In place of calculations or measurements, all entries below give a machine-learned model's estimate of what the named method would yield. Some random noise has been added.

Next is one Cl atom in an interstitial position placed at the lutetium-on-silicon(110) interface (remark: an idealized interface), where estimated DFT-r2SCAN puts the segregation energy per dopant atom at -4.50 eV.
The estimated DFT-HSE06 binding energy (positive if they attract) (between neutral defects) for the complex formed by indium replacing scandium and a manganese interstitial in C-type scandium sesquioxide is 0.53 eV.
The estimated DFT-HSE06 result for the E<sub>b</sub> (> 0 is attractive) for neutral pair from neutral constituents of a Ba–H defect pair (Ba<sub>Mo</sub>–H<sub>S</sub>) in 2H-molybdenum disulfide (P6<sub>3</sub>/mmc) is 2.6 eV.
Estimated DFT-HSE06 binding energy (neutral pair from neutral constituents, isolated defects minus complex) for a substitutional Ga impurity paired with B at an interstitial site (Ga_Si–Bᵢ) in diamond cubic Si: 1.5 eV.
[estimated DFT-HSE06] The binding energy (positive if they attract) (between neutral defects) for an yttrium atom occupying a strontium lattice site paired with a zinc interstitial in antiferrodistortive SrTiO3 is about 0.6 eV.
